Q: What does ML-HSE06 + SOC give for CdS0.125Se0.875/InP on ZnTe(001) (remark: this method failed a lab check)?
A: The hole barrier from the first layer into the second is -0.5 eV.

Q: What does ML-r2SCAN with HSE06 band edges give for S-site N in BaSrLa2B2S8 (P21/m, monoclinic) (remark: further charges may be stable)?
A: The transition level above valence band (0/-1) is 0.8 eV.

Q: What does ML-r2SCAN+rVV10 give for 2L-Hg2S5 (SG 15) (remark: this method failed a lab check)?
A: The work of separation is 0.42 J/m².

Q: What does ML-r2SCANh give for Zn3(BO3)2 (R-3c, rhombohedral)?
A: The formation energy is -2.1 eV/atom.